crystal & symmetry & theory & remark & maximum zone-center phonon frequency (no LO-TO splitting) [cm-1] \\
\hline
O₄₉Os₂₁Ti₆ & Pbcm & ML-r²SCAN & without LO-TO splitting & 791 \\
LaRhSb & I41md & ML-r²SCAN & without LO-TO splitting & 202 \\
BiIrS₄ & P2₁/c & ML-r²SCAN & without LO-TO splitting & 445 \\
CsNa2AuO2 & Pnnm & ML-r²SCAN & without LO-TO splitting & 599 \\
CdBi4TePb3O14 & Imm2 & ML-r²SCAN & without LO-TO splitting & 701 \\
Al₂BaS₄ & P4/nbm & ML-r²SCAN+rVV10 & without LO-TO splitting & 520 \\
BGeO₅P & Imm2 & ML-r²SCAN+rVV10 & without LO-TO splitting & 1290 \\
Ag₃P₂S₈Tb & C2/c & ML-r²SCAN & without LO-TO splitting & 579 \\